1. sodium aluminum telluride NaAlTe₂ (I4̄2d, no. 122), (110) slab: an ML model of the study of adsorption in HSE06+D4 (starting from r2SCAN's structures) adsorption energy of H by HSE06+D4 0.87 eV
2. KSrBAs₂O₈ (Cc, no. 9), K self-interstitial (Kᵢ): ML-HSE06 hybrid DFT (remark: further charges may be stable) transition level above valence band (+1/0) 4.93 eV
3. barium zinc phosphide BaZn₂P₂ (Pnma, no. 62), antisite P on the Ba sublattice (P_Ba), in the growth limit that most favours this defect: ML-r2SCAN with HSE06 band edges (remark: further charges may be stable) formation energy with Fermi level in mid gap 1.87 eV
4. Cd0.875Mg0.125S0.5Se0.5/Zn0.3125Mg0.6875Se0.0625Te0.9375 on ZnTe(110): ML-HSE06+SOC (remark: this method failed a lab check) hole barrier from the first layer into the second -0.72 eV
5. Na₇Mg₃AlGe₃O₁₄ (P1̄, no. 2): ML-HSE06 hybrid DFT static permittivity 8.3
6. VIr3 on β-Ga2O3(001): ML-r2SCAN with HSE06 band edges (remark: this method failed a lab check) electron barrier 0.59 eV
7. bismuth (Fm3̄m, no. 225), dilute Ti impurity: ML-r2SCAN meta-GGA heat of solution from its element 0.71 eV
8. Na₄ScU₂Cr₃Se₁₂ (Cmm2, no. 35), vacant Na site (Vac_Na): ML-r2SCAN with HSE06 band edges (remark: further charges may be stable) transition level above valence band (0/-1) 0.26 eV
9. amorphous In₂₁.₂Al₁₈.₈O₆₀: ML-r2SCAN+rVV10 (remark: a learned potential made the glass) Young's modulus 122 GPa
10. amorphous Hf85Y8Zr7 oxide: ML-r2SCAN+rVV10 (remark: a learned potential made the glass) formation energy -3.75 eV/atom
11. bilayer ZrNbTe4: ML-r2SCAN+rVV10 (remark: this method failed a lab check) work of separation 0.364 J/m²
12. cesium neodymium scandium telluride Cs₂NdScTe₄ (Pmma, no. 51): ML-r2SCAN meta-GGA mean electron mass 0.64 m_e